Surrogate-model predictions

## Ta5B6(010) (Cmmm)/ErSb(100) (Fm-3m) junction
estimated r2SCAN+rVV10 results
work of interfacial separation: 2.26 J m-2